- C13H20O4 (C2), (100) surface: ML-r2SCAN ionisation energy 5.03 eV
- NbW2Mo (F-43m): ML-r2SCAN formation enthalpy -0.06 eV/atom
- Rh4PtZn2Ga (P4/mmm), (104) surface: ML-r2SCAN work function φ 4.90 eV
- orthorhombic BiO4Sb (Cmmm): ML-r2SCAN, quasi-harmonic to first order r²SCAN orientation-averaged coefficient of linear thermal expansion at room temperature 5.4 ppm/°C